Within ML-r2SCAN with HSE06's shift, amorphous germanium-antimony-tellurium-selenium (8 at.% Ge, 34 at.% Sb, 24 at.% Te and 34 at.% Se) (remark: a learned potential made the glass; this method failed a lab check) is found to have an estimated Tauc gap of 0.97 eV.
Within ML-r2SCAN with HSE06's shift, amorphous lanthanum-barium-arsenic-selenium (31 at.% La, 17 at.% Ba, 26 at.% As and 26 at.% Se) (remark: a learned potential made the glass; this method failed a lab check) is found to have an estimated Tauc gap of 2.06 eV.
Within ML-r2SCAN with HSE06's shift, amorphous Sn<sub>29.1</sub>Zr<sub>3.4</sub>Sr<sub>1.4</sub>O<sub>66.2</sub> (remark: a learned potential made the glass; this method failed a lab check) is found to have an estimated Tauc gap of 2.63 eV.
amorphous Si80Zr15Sr5 oxynitride with 43% N was studied in ML-r2SCAN with HSE06's shift (remark: a learned potential made the glass; this method failed a lab check), where its estimated Tauc gap equals 3.91 eV.
amorphous tantalum-germanium-selenium (31 at.% Ta, 34 at.% Ge and 35 at.% Se) was studied in ML-r2SCAN with HSE06's shift (remark: a learned potential made the glass; this method failed a lab check), where its estimated Tauc gap equals 1.80 eV.
amorphous titanium-antimony-tellurium (23 at.% Ti, 47 at.% Sb and 30 at.% Te) was studied in ML-r2SCAN with HSE06's shift (remark: a learned potential made the glass; this method failed a lab check), where its estimated Tauc gap equals 0.88 eV.
Within ML-r2SCAN with HSE06's shift, amorphous Hf55Zr31Si14 oxide (remark: a learned potential made the glass; this method failed a lab check) is found to have an estimated Tauc gap of 5.37 eV.
Within ML-r2SCAN with HSE06's shift, amorphous B<sub>20.5</sub>Mg<sub>12.5</sub>Ta<sub>4</sub>Si<sub>3.2</sub>O<sub>59.8</sub> (remark: a learned potential made the glass; this method failed a lab check) is found to have an estimated Tauc gap of 5.65 eV.